CdGe4O4 [P-31c] by ML-r2SCAN shifted to the HSE06 gap → threshold energy for direct absorption of 1 per micrometer 2.09 eV